Estimates, from a fitted model

The ML-estimated volume per atom of KVHP3S10 lies near 23.0 Å³ per atom.